Surrogate-model predictions

According to ML-r2SCAN+rVV10, P42/mnm SnO2(110) on Pnma BaH2(001) has a work of separation (WoS) of 1.53 J m-2.

According to ML-r2SCAN+rVV10, R-3 ZnPdF6(01-12) on R-3c Ga2O3(01-12) has a work of separation (WoS) of 0.96 J m-2.

According to ML-r2SCAN+rVV10, P-3m1 Sm2O2S(01-11)/P-3m1 SrMg2As2(0001) has a work of separation (WoS) of 0.82 J m-2.

According to ML-r2SCAN+rVV10, P4/mmm K2PtCl4(201) on Fm-3m Cs2PtCl6(100) has a work of separation (WoS) of 0.27 J m-2.

According to ML-r2SCAN+rVV10, R-3m CaCN2(01-12)/F-43m CuCl(110) has a work of separation (WoS) of 0.91 J m-2.

At the ML-r2SCAN+rVV10 level, Fm-3m Ni(100) on R3m NiS(11-20) shows a work of separation (WoS) of 3.06 J m-2.

According to ML-r2SCAN+rVV10, Pmn21 Cu2HgSiSe4(010)/I4/mcm TlInSe2(100) has a work of separation (WoS) of 0.3 J m-2.

According to ML-r2SCAN+rVV10, Cmcm NiB(110)/P4/mmm FePt(001) has a work of separation (WoS) of 4.87 J m-2.

At the ML-r2SCAN+rVV10 level, TiN(001) on W2C(101) (ζ-Fe2N structure) (remark: this method has passed no lab check, and failed one on pairs that react) shows an interfacial cleavage energy of 3.05 J m-2.

According to ML-r2SCAN+rVV10, Pnma Ca2Ge(001) on I4/mmm SrO2(001) has a work of separation (WoS) of 1.45 J m-2.

At the ML-r2SCAN+rVV10 level, P63/mmc V2AlC(0001) on Fm-3m PbSe(110) (remark: this method failed a lab check: work of separation) shows a work of separation (WoS) of 2.5 J m-2.

At the ML-r2SCAN+rVV10 level, Pd(111) bonded to O-terminated PtCoO2(0001) (remark: this method has passed no lab check, and failed one on pairs that react) shows an interfacial cleavage energy of 2.88 J m-2.

At the ML-r2SCAN+rVV10 level, F-43m BeSe(110)/Pnnm In4Te3(010) shows a work of separation (WoS) of 0.18 J m-2.

According to ML-r2SCAN+rVV10, Pm-3m TiRu(111)/I4/mmm In(101) has a work of separation (WoS) of 3.35 J m-2.

According to ML-r2SCAN+rVV10, I-42m Ag2ZnSnS4(001)/Fm-3m K2O(111) has a work of separation (WoS) of 1.02 J m-2.

According to ML-r2SCAN+rVV10, I4mm BaSrTi2O6(110) [perovskite (100)]/Pm-3m SrZrO3(100) has a work of separation (WoS) of 3.15 J m-2.

According to ML-r2SCAN+rVV10, Pnma Sr2Si(010)/P4/nmm LaCuOSe(101) has a work of separation (WoS) of 1.31 J m-2.

According to ML-r2SCAN+rVV10, I4/mmm HfH2(101)/P-3m1 PdTe2(0001) has a work of separation (WoS) of 1.43 J m-2.

At the ML-r2SCAN+rVV10 level, P63/mmc Lu(0001)/P-31c Ti6O(0001) shows a work of separation (WoS) of 3.47 J m-2.

At the ML-r2SCAN+rVV10 level, Fm-3m LiBr(110) on Ia-3 La2O3(110) shows a work of separation (WoS) of 0.93 J m-2.

At the ML-r2SCAN+rVV10 level, Fm-3m YB12(100) on Pm-3m TiIr3(110) shows a work of separation (WoS) of 4.9 J m-2.

At the ML-r2SCAN+rVV10 level, P63/mmc Cd(0001)/C2/m ZnV2O6(001) (remark: this method failed a lab check: work of separation) shows a work of separation (WoS) of 0.39 J m-2.

At the ML-r2SCAN+rVV10 level, P-6m2 NbN(10-12)/I4/mcm CuAl2(110) shows a work of separation (WoS) of 3.25 J m-2.

According to ML-r2SCAN+rVV10, P63/mmc YCuO2(10-10)/P-3m1 TiS2(0001) has a work of separation (WoS) of 0.6 J m-2.